Approximate values from a learned model (not simulated directly):

At the ML-r2SCAN+rVV10 level, BaMnTe [P6_3/mmc] shows a vibrational Helmholtz energy A_vib at 600 K of -235 meV per atom.
According to ML-r²SCAN, Ta3Al2V4B10 [P-42m] has a vibrational Helmholtz energy A_vib at 600 K of -1 meV per atom.